The (0 1 0) surface plane of orthorhombic Ba3Ti2S7 (barium titanium sulfide) in Cmmm, orthorhombic was studied in ML-r²SCAN, where its surface energy equals 0.31 J/m².

Within ML-r²SCAN, one arsenic and one antimony atom with their lattice sites swapped in tetragonal SbAs in I4_1md, tetragonal (charge: 0) is found to have an energy to exchange two nearby atoms of 0.10 eV.

Within ML-r²SCAN, a-Y30.1Ti9O56.7N4.3 (remark: a learned potential made the glass) is found to have a static dielectric constant of 20.6.

Hg0.5625Cd0.4375S0.75Se0.25/GaSb on InP(001) was studied in ML-HSE06 with spin–orbit coupling (remark: this method failed a lab check), where its electron barrier from the first layer into the second equals 1.25 eV.